These calculated values have been blurred a little, so none is exact.

Within approximate r²SCAN, the migration energy (E$_{m}$) for three-dimensional transport for diffusion of the Re$_\text{W}$-V$_\text{W}$ complex in W (remark: The final single points moved r2SCAN's barrier by +0.27 eV, so it depends on the k-points, or on which electronic state a run finds) comes to about 2.01 eV.
This section concerns migration of the Au interstitial in polar orthorhombic HfO$_{2}$ (q = -1) (remark: In r2SCAN a form with the displaced host atom further from the guest, or the host further rearranged, lies up to 0.1 eV below the lowest compact form), whose energy barrier for migration along [0 0 1] in approximate r²SCAN is about 1.37 eV.
The approximate r²SCAN number for the migration energy (E$_{m}$) for three-dimensional transport of diffusion of the Ni$_\text{Ti}$-V$_\text{Ti}$ complex in rock salt TiC (remark: The search reached its limit of time before it had tried every likely hop, so a lower path is likelier than usual; The C atoms round a vacancy of Ti can bond to each other in many ways, of which a search meets only some) is about 5.47 eV.
Question: For migration of the F interstitial in α-quartz GeO$_{2}$ (q = +1), what is the energy barrier for migration along [0 0 1] in approximate r²SCAN? Answer: 0.35 eV.
Going by approximate HSE06, the migration energy (E$_{m}$) for three-dimensional transport for migration of the Ni interstitial in InP (q = 0) should be 0.76 eV.
